Compound	Space group	Functional	K_0 [GPa]
RbMnAs	P63/mmc, #194	ML-r2SCAN	32
MgPdZn2Ga	Cmcm, #63	ML-r2SCAN	92
ZnBe13S15	P3m1, #156	ML-r2SCAN	92
BeHfO3	R-3c, #167	ML-r2SCAN	216
MgIr2Sr	Fm-3m, #225	ML-r2SCAN	107
Co2Si2SnSb	P4/mmm, #123	ML-r2SCAN	122
Ag2TcBr6	R-3, #148	ML-r²SCAN+rVV10	22
Ti4Ho2Ga2Ge4S3	C2/c, #15	ML-PBEsol	111